a-Si0.56La0.34Mg0.1O1.237N0.329 | ML-r2SCAN (remark: a learned potential made the glass) | estimated gap with tail states 3.46 eV
a-Si16As7Sb20Se57 | ML-r2SCAN+D3 (remark: a learned potential made the glass) | estimated gap without tail states 1.82 eV
amorphous As72Sc19Ti9 oxynitride with 39% N | ML-HSE06 (remark: a learned potential made the glass) | estimated gap with tail states 3.01 eV
a-Ge9S91 | ML-r2SCAN+D3 (remark: a learned potential made the glass) | estimated gap without tail states 2.50 eV
a-Ge8Si19Te41S32 | ML-HSE06 (remark: a learned potential made the glass) | estimated gap without tail states 1.90 eV
a-Ga10Ge12As14Se64 | ML-HSE06 (remark: a learned potential made the glass) | estimated gap without tail states 2.22 eV
amorphous 61.8MgO·33.5SiO2·4.7Sc2O3 | ML-r2SCAN (remark: a learned potential made the glass) | estimated gap with tail states 4.17 eV
a-Si19As15Te66 | ML-HSE06 (remark: a learned potential made the glass) | estimated gap without tail states 1.54 eV
amorphous 78.8SiO2·17.6MgO·3.6La2O3 | ML-r2SCAN (remark: a learned potential made the glass) | estimated gap with tail states 4.37 eV
a-Ge22Se78 | ML-HSE06 (remark: a learned potential made the glass) | estimated gap without tail states 2.39 eV
amorphous As36Sb11Si8S39Se6 | ML-HSE06 (remark: a learned potential made the glass) | estimated gap without tail states 2.28 eV
amorphous 59.2SiO2·26.8La2O3·14.1Ta2O5 | ML-HSE06 (remark: a learned potential made the glass) | estimated gap with tail states 5.42 eV
amorphous 65.8SiO2·18.1Al2O3·16.1Ta2O5 | ML-HSE06 (remark: a learned potential made the glass) | estimated gap with tail states 4.95 eV
a-Ta0.44Si0.35Sr0.21O1.269N0.494 | ML-HSE06 (remark: a learned potential made the glass) | estimated gap with tail states 3.62 eV
a-Sr14K7Se73S6 | ML-HSE06 (remark: a learned potential made the glass) | estimated gap without tail states 2.18 eV
amorphous Ge27As11Te62 | ML-HSE06 (remark: a learned potential made the glass) | estimated gap without tail states 1.27 eV